ML-r²SCAN+rVV10 gives amorphous Al73Hf27 oxynitride with 38% N (remark: a learned potential made the glass) an E of 175 GPa. ML-r²SCAN+rVV10 predicts that non-crystalline AlTiNbOx (Al:Ti:Nb = 47:36:17) (remark: a learned potential made the glass) has an E of 129 GPa. ML-r2SCAN gives a-Co–P (81 at.% Co and 19 at.% P) (remark: a learned potential made the glass; the modulus is about 15% above a fully relaxed glass's) an E of 163 GPa. ML-r²SCAN+rVV10 predicts that non-crystalline La-Al-O-N (cation ratio La:Al = 87:13, N/(N+O) = 0.76) (remark: a learned potential made the glass) has an E of 68 GPa. ML-r²SCAN+rVV10 gives non-crystalline NbPYOx (Nb:P:Y = 73:18:9) (remark: a learned potential made the glass) an E of 63 GPa. ML-r²SCAN+rVV10 gives amorphous Zr69H10N10C11 at 2.647 g/cm³ (remark: a learned potential made the glass) an E of 131 GPa. ML-r²SCAN+rVV10 gives non-crystalline Ge–Te–Se–S (26 at.% Ge, 23 at.% Te, 29 at.% Se and 22 at.% S) (remark: a learned potential made the glass) an E of 16.1 GPa. ML-r2SCAN predicts that a-Fe–Mo–B (45 at.% Fe, 19 at.% Mo and 36 at.% B) (remark: a learned potential made the glass; the modulus is about 15% above a fully relaxed glass's) has an E of 217 GPa. ML-r²SCAN+rVV10 predicts that non-crystalline Si-Al-O-N (cation ratio Si:Al = 79:21, N/(N+O) = 0.82) (remark: a learned potential made the glass) has an E of 228 GPa. ML-r²SCAN+rVV10 gives amorphous Mo51La37Si12 oxide (remark: a learned potential made the glass) an E of 55 GPa. ML-r²SCAN+rVV10 gives non-crystalline AlTiLaSiOx (Al:Ti:La:Si = 40:31:22:7) (remark: a learned potential made the glass) an E of 108 GPa. ML-r²SCAN+rVV10 predicts that amorphous Si53Nb25B13Ba9 oxynitride with 48% N (remark: a learned potential made the glass) has an E of 104 GPa. ML-r2SCAN predicts that a-Fe–Ge–B–P (71 at.% Fe, 9 at.% Ge, 7 at.% B and 13 at.% P) (remark: a learned potential made the glass; the modulus is about 15% above a fully relaxed glass's) has an E of 142 GPa. ML-r²SCAN+rVV10 gives non-crystalline Ga–Te–Se (16 at.% Ga, 32 at.% Te and 52 at.% Se) (remark: a learned potential made the glass) an E of 20.8 GPa. ML-r2SCAN gives a-Ti–Cu–Ba–B (47 at.% Ti, 34 at.% Cu, 13 at.% Ba and 6 at.% B) (remark: a learned potential made the glass; the modulus is about 15% above a fully relaxed glass's) an E of 51.7 GPa. ML-r²SCAN+rVV10 predicts that amorphous Zr46Al27Si27 oxide (remark: a learned potential made the glass) has an E of 114 GPa. ML-r²SCAN+rVV10 gives non-crystalline AlHfYOx (Al:Hf:Y = 39:31:30) (remark: a learned potential made the glass) an E of 135 GPa. ML-r²SCAN+rVV10 predicts that non-crystalline tin germanium oxide (Sn₀.₉Ge₀.₁O₂) (remark: a learned potential made the glass) has an E of 121 GPa. ML-r²SCAN+rVV10 predicts that non-crystalline Si₀.₅₉₇N₀.₄₀₃:H (33 at.% H, 2.491 g/cm3) (remark: a learned potential made the glass) has an E of 137 GPa. ML-r²SCAN+rVV10 predicts that non-crystalline Ti–C (34 at.% Ti and 66 at.% C, 2.559 g/cm3) (remark: a learned potential made the glass) has an E of 275 GPa. ML-r2SCAN predicts that non-crystalline Fe–Si–B (57 at.% Fe, 25 at.% Si and 18 at.% B) (remark: a learned potential made the glass; the modulus is about 15% above a fully relaxed glass's) has an E of 185 GPa. ML-r²SCAN+rVV10 gives non-crystalline Ge–Se–S (4 at.% Ge, 25 at.% Se and 71 at.% S) (remark: a learned potential made the glass) an E of 10.6 GPa. ML-r²SCAN+rVV10 predicts that amorphous Se64Ge23Ni13 oxide (remark: a learned potential made the glass) has an E of 42.1 GPa. ML-r²SCAN+rVV10 predicts that amorphous Si33Al24Sb4Te39 (remark: a learned potential made the glass) has an E of 42.6 GPa.